## TlInSe3 in R3m, In on Tl's site, in the growth that favours it most
ML-r²SCAN+rVV10 with HSE06 band edges results
remark: further charges may be stable
midgap formation energy: 0.06 eV

## Al2MgCS2 in #164, substitutional nitrogen impurity at the sulfur site, in the growth that favours it most
ML-r²SCAN+rVV10 with HSE06 band edges results
remark: further charges may be stable
midgap formation energy: 1.95 eV

## Ba2TiSnO6 in Fm-3m, interstitial Sn, in the growth that favours it most
ML-r²SCAN with HSE06 band edges results
remark: further charges may be stable
midgap formation energy: 5.57 eV

## Al3TmO6 in #148, terbium in an interstitial position, in the growth that favours it most
ML-r²SCAN with HSE06 band edges results
remark: further charges may be stable
midgap formation energy: 4.09 eV

## Ba2CaB2O6 in #12, substitutional nitrogen impurity at the oxygen site, in the growth that favours it most
ML-r²SCAN with HSE06 band edges results
remark: further charges may be stable
midgap formation energy: 1.73 eV

## Sn3Ca4O10 in #139, native calcium interstitial, in the growth that favours it most
ML-r²SCAN with HSE06 band edges results
remark: further charges may be stable
midgap formation energy: 1.33 eV

## InAlAs2 in Pna21, Ba on In's site
an ML model of the study of a defect (r²SCAN, against HSE06's band edges) results
remark: further charges may be stable
formation energy of the defect with the Fermi level at mid-gap, under growth conditions that favour it: 2.50 eV

## Zn2MgTe4S11 in #5, vacancy on the zinc sublattice, in the growth that favours it most
ML-r²SCAN+rVV10 with HSE06 band edges results
remark: further charges may be stable
midgap formation energy: 0.65 eV